Estimates, from a fitted model

# ML-estimated high-frequency dielectric constant; ML-estimated volume per atom [Å³]; ML-estimated Young's modulus E [GPa]; ML-estimated static dielectric constant ε(0)
AlBi25O39 is 5.9 16.17 75 43
Ag10Bi2Rb2S9 is 7.7 23.0 35 20
Cu7Na3O18Y is 6.9 11.85 90 11
TiSe1.9S0.1 is 15.5 21.6 57 68
O6Os2Sn is 11.0 11.12 250 20
Tl2S3 is 7.7 25.8 26 24
CaC0.5Ge1.5S2N2 (C2/c) is 4.59 17.95 72 10
Al0.23In0.02Ga0.75O0.05N0.95 is 4.75 11.32 270 10